Output of a DFT surrogate for known or invented materials (not calculations)

1. BaHCl(001)/ZnAl<sub>2</sub>S<sub>4</sub>(111): ML-r²SCAN+rVV10 with HSE06 band edges valence-band offset (BaHCl minus ZnAl<sub>2</sub>S<sub>4</sub>) -0.63 eV
2. ZnGeO<sub>3</sub>(0001)/ZnGeAs<sub>2</sub>(101): ML-r²SCAN+rVV10 with HSE06 band edges valence-band offset (ZnGeO<sub>3</sub> minus ZnGeAs<sub>2</sub>) -2.80 eV
3. SrHfO<sub>3</sub>(001)/AlF<sub>3</sub>(11-20), lattice match 2: ML-r²SCAN+rVV10 with HSE06 band edges valence-band offset (SrHfO<sub>3</sub> minus AlF<sub>3</sub>) 3.60 eV
4. Pa-3 RuTe2(100) on P-4m2 AlInAs2(112) [zincblende (110)]: ML-r²SCAN+rVV10 with HSE06 band edges valence-band offset (RuTe<sub>2</sub> minus AlInAs<sub>2</sub>) -0.47 eV
5. La<sub>2</sub>Hf<sub>2</sub>O<sub>7</sub>(110)/TiO<sub>2</sub>(110) (P4<sub>2</sub>/mnm): ML-r²SCAN+rVV10 with HSE06 band edges valence-band offset (La<sub>2</sub>Hf<sub>2</sub>O<sub>7</sub> minus TiO<sub>2</sub>) -0.01 eV
6. hexagonal MoTe<sub>2</sub>(0001)/Ag<sub>2</sub>O<sub>3</sub>(010): ML-r²SCAN+rVV10 with HSE06 band edges valence-band offset (MoTe<sub>2</sub> minus Ag<sub>2</sub>O<sub>3</sub>) 0.87 eV
7. KBr(110)/GaTe(20-1): ML-r²SCAN+rVV10 with HSE06 band edges valence-band offset (KBr minus GaTe) -1.76 eV
8. Bi<sub>2</sub>Al<sub>4</sub>O<sub>9</sub>(010)/LiOH(001): ML-r²SCAN+rVV10 with HSE06 band edges valence-band offset (Bi<sub>2</sub>Al<sub>4</sub>O<sub>9</sub> minus LiOH) 0.29 eV
9. Pnma ThSe2(001) on F-43m GaAs(110): ML-r²SCAN+rVV10 with HSE06 band edges valence-band offset (ThSe<sub>2</sub> minus GaAs) -0.37 eV
10. Na<sub>2</sub>Se(111)/BaTe<sub>2</sub>(112): ML-r²SCAN+rVV10 with HSE06 band edges valence-band offset (Na<sub>2</sub>Se minus BaTe<sub>2</sub>) -1.47 eV
11. Ba<sub>4</sub>Sb<sub>2</sub>O(001)/Pb<sub>2</sub>ZrTiO<sub>6</sub>(110) [perovskite (100)]: ML-r²SCAN+rVV10 with HSE06 band edges valence-band offset (Ba<sub>4</sub>Sb<sub>2</sub>O minus Pb<sub>2</sub>ZrTiO<sub>6</sub>) 3.01 eV
12. ε-GaSe(0001)/GaAs(111)A, lattice match 2: ML-r²SCAN+rVV10 with HSE06 band edges valence-band offset (GaSe minus GaAs) -1.16 eV